Machine-learning estimates, not calculations

anatase TiO2, substitutional magnesium on the titanium sublattice next to a lithium interstitial
functional: ML-estimated HSE06
remark: shallow levels aren't counted
ε(+2/+1) − E_V: 0.7 eV

wurtzite GaN, interstitial Li in the first coordination shell of the Cu-on-Ga substitution
functional: ML-estimated HSE06
binding energy (positive if they attract) (Cu_Ga(-1) + Li_i(+1) → Cu_Ga–Li_i(0)): 0.89 eV

monoclinic ZrO2 (P21/c), Ba_Zr-Cl_i complex
functional: surrogate HSE06
binding energy (positive if they attract) (Ba_Zr(-2) + Cl_i(+1) → Ba_Zr–Cl_i(-1)): 1.14 eV

monoclinic HfO2, extra Ni atom between lattice sites paired with Re occupying one Hf site at nearest-neighbour distance
functional: ML-estimated HSE06
binding energy, neutral complex from neutral partners: 0.61 eV

crystalline InGaZnO4, with Ga and Zn ordered in rows, Sn at a site normally held by Zn as a nearest neighbour of one Ti atom in place of a host In atom
functional: ML-predicted HSE06
remark: shallow levels aren't counted
+2/+1 ionization level above the VBM: 2.9 eV

rock-salt ZrN, Ba_N bound to a nearest-neighbour N vacancy
functional: ML-predicted r2SCAN
kinetic barrier to long-range diffusion: 3.5 eV

3C-SiC, substitutional As on the Si sublattice diffusing with a Si vacancy in the +3 charge state
functional: ML-HSE06
kinetic barrier to long-range diffusion: 7.31 eV

h-BN, 1NN complex of Lu substituting for B with B on the N sublattice
functional: ML-predicted HSE06
energy released by the reaction B_N(-1) + Lu_B(0) → B_N–Lu_B(-1): 1.02 eV